Rough figures, taken from calculations and perturbed at random

Formula & Symmetry & System & Theory & Remark & Result \\
\hline
zinc(II) oxide & - & interstitial Fe diffusion, 2+ charge state, unpaired electrons: 4 & approximate r2SCAN meta-GGA & - & ΔE$_{m}$ for migration in the (0 0 1) plane 0.05 eV \\
α-aluminum oxide & R$\bar{3}$c & substitutional Zr impurity at the Al site adjacent to a substitutional Ti impurity at the Al site & approximate HSE06 hybrid DFT & - & (+2/+1) thermodynamic transition level above the valence band edge 3.09 eV \\
ordered Hf$_{0.5}$Zr$_{0.5}$O$_{2}$ & Pc & substitutional Y impurity at the Zr site adjacent to a substitutional Ga impurity at the Hf site, alloy in an ordered configuration & approximate HSE06 hybrid DFT & Ga_Hf–Y_Zr(-4) can rearrange into a lower defect; some electrons of Ga_Hf–Y_Zr(-4) may be the host's own; the host may rearrange around Ga_Hf–Y_Zr(-4) & (-2/-4) thermodynamic transition level above the valence band edge 5.44 eV \\
zinc-blende GaAs & F-43m & vacancy of As next to interstitial H & approximate HSE06 hybrid DFT & v_As–H_i can rearrange into a lower defect; v_As can rearrange into a lower defect & binding energy E$_{b}$ (positive = bound) for neutral pair from neutral constituents 2.68 eV \\
gallium(III) nitride & - & N vacancy defect adjacent to a substitutional Sc impurity at the Ga site & approximate HSE06 hybrid DFT & - & (+3/+2) thermodynamic transition level above the valence band edge 0.25 eV \\
quartz (silicon dioxide) & P3$_{2}$21 & O interstitial adjacent to a substitutional P impurity at the Si site & approximate HSE06 hybrid DFT & - & (+1/0) thermodynamic transition level above the valence band edge 2.61 eV \\
aluminum nitride & - & N-vacancy-assisted migration of N-site P, 1+ charge state & approximate r2SCAN meta-GGA & - & ΔE$_{m}$ for migration in the (0 0 1) plane 4.65 eV \\
magnesia & - & Mg vacancy defect adjacent to a substitutional Al impurity at the Mg site & approximate HSE06 hybrid DFT & - & binding energy E$_{b}$ (positive = bound) for Al$_\text{Mg}^{+1}$ + Vac$_\text{Mg}^{-2}$ ⇌ (Al$_\text{Mg}$–Vac$_\text{Mg}$)$^{-1}$ 0.99 eV \\
iridium & - & interstitial C diffusion & approximate r2SCAN meta-GGA & - & 3D migration barrier 1.38 eV \\
monoclinic hafnia & P2$_{1}$/c & interstitial H adjacent to a substitutional C impurity at the O site & approximate HSE06 hybrid DFT & - & binding energy E$_{b}$ (positive = bound) for C$_\text{O}^{-2}$ + H$_\text{i}^{+1}$ ⇌ (C$_\text{O}$–H$_\text{i}$)$^{-1}$ 1.78 eV \\
C & Fd-3m & Al on C's site next to Ge on C's site & approximate HSE06 hybrid DFT & - & (0/-1) thermodynamic transition level below the conduction band edge 2.45 eV \\
4H-silicon carbide & - & interstitial F adjacent to a substitutional N impurity at the C site & approximate HSE06 hybrid DFT & - & binding energy E$_{b}$ (positive = bound) for Fermi energy at the conduction band edge 0.46 eV \\
germanium & - & interstitial H adjacent to interstitial H & approximate HSE06 hybrid DFT & - & binding energy E$_{b}$ (positive = bound) for neutral pair from neutral constituents 2.26 eV \\
silicon & - & interstitial vanadium & approximate HSE06 hybrid DFT & - & (+2/+1) thermodynamic transition level above the valence band edge 0.69 eV \\
garnet Y$_{3}$Al$_{5}$O$_{12}$ & - & interstitial Ge diffusion, 2+ charge state & approximate HSE06 hybrid DFT & - & [1 1 $\bar{1}$] migration barrier 1.11 eV \\
zinc-blende Si$_{0.5}$Ge$_{0.5}$ & - & interstitial H adjacent to a Ge vacancy defect, alloy in an ordered configuration & approximate HSE06 hybrid DFT & v_Ge–H_i(+1) can rearrange into a lower defect; v_Ge–H_i(0) can rearrange into a lower defect; at or just beyond a band edge in HSE06 & (+1/0) thermodynamic transition level above the valence band edge -0.13 eV \\